Estimated by a model fitted to DFT

## o-HfO2 (Pca21), O_{i}–Al_{Hf}
surrogate hybrid DFT (HSE06) results
association energy (positive = bound) for (Al_{Hf}–O_{i})[2+] formed from Al_{Hf}[0] + O_{i}[2+]: 1.23 eV

## wurtzite GaN, Ga_{i}–F_{N}
surrogate hybrid DFT (HSE06) results
remark: shallow levels aren't counted
(+/0) donor level above the valence band: 3.02 eV

## ZrO2 (P21/c), Cl migration by the vacancy mechanism, monoclinic, on O's site, paired with a vacancy of O, charge -1
surrogate DFT (r2SCAN) results
migration barrier: 3.03 eV

## 4H-SiC (P63mc), Ge on Si's site next to Se on Si's site
ML-hybrid DFT (HSE06) results
association energy (positive = bound) for Fermi level at the conduction band minimum: 0 eV